Values estimated by a neural network:

Formula & Space group & Functional & Energy of the lowest plasmon mode [eV] \\
\hline
YScAgHf & No. 216 & ML-r²SCAN & 12.3 \\
ZnGaZr5 & P4/mmm & ML-r²SCAN & 15.9 \\
MgIr4Zn2Si & No. 123 & ML-r²SCAN & 21.0 \\
Mn5Sn3S & No. 193 & ML-r²SCAN & 16.8 \\
Zr6Ag5Bi & Immm & ML-r²SCAN & 13.0 \\
Ni5RhGe2 & No. 55 & ML-r²SCAN & 18.7 \\
HfZrSnP3 & No. 164 & ML-r²SCAN & 18.2 \\
Sc2ReGa3 & No. 194 & ML-r²SCAN & 16.4 \\
Ce7Zn8CoRu14Pt7 & Pmm2 & ML-r²SCAN & 12.9 \\
Ba4Bi3 & No. 220 & ML-r2SCAN+rVV10 & 9.7 \\
Ta4Nb2GaNiC5 & No. 11 & ML-r²SCAN & 22.1 \\
Y6Ir2In & Immm & ML-r²SCAN & 12.7 \\